Estimated by a model fitted to DFT

* perovskite CaSnO3(010)/AgAuF4(100): ML-r²SCAN+rVV10 work of separation 1.2 J/m²
* MgAu(110)/RuSi(100): ML-r²SCAN+rVV10 (remark: this method failed a lab check: work of separation) work of separation 2.5 J/m²
* IrSi(011)/Ir(111): ML-r²SCAN+rVV10 work of separation 3.8 J/m²
* V3Sb(100)/Mo3Ge(111): ML-r²SCAN+rVV10 work of separation 4.7 J/m²
* Au(100)/LuNiSb(100): ML-r²SCAN+rVV10 (remark: this method failed a lab check: work of separation) work of separation 2.4 J/m²
* Cr(110)/YPd3(100): ML-r²SCAN+rVV10 work of separation 3.9 J/m²
* TlI(010)/AlN(0001)A: ML-r²SCAN+rVV10 work of separation 1 J/m²
* Pm-3m HoHg(100) on P-421c Pd4Se(001): ML-r²SCAN+rVV10 work of separation 4.4 J/m²
* Co2Si(100)/PdCoO2(0001): ML-r²SCAN+rVV10 work of separation 4.7 J/m²
* Ir(111)/MgAl2C2(0001): ML-r²SCAN+rVV10 (remark: this method failed a lab check: work of separation) work of separation 3.1 J/m²
* Ba2ZnN2(001)/ZnGa2Te4(100): ML-r²SCAN+rVV10 work of separation 0.6 J/m²
* Nb3Sn(100)/CuAl2(211): ML-r²SCAN+rVV10 work of separation 3.5 J/m²
* Mo3Si(110)/MoSi2(001): ML-r²SCAN+rVV10 work of separation 4.7 J/m²
* MoN(10-10)/LaPd3(110): ML-r²SCAN+rVV10 work of separation 2.9 J/m²
* Pm-3m VIr3(100) on P-1 HfZrO4(001) [baddeleyite (001)]: ML-r²SCAN+rVV10 (remark: this method failed a lab check: work of separation) work of separation 3.1 J/m²
* Pnma PbBr2(001) on R-3m RbHoSe2(10-14): ML-r²SCAN+rVV10 work of separation 0.4 J/m²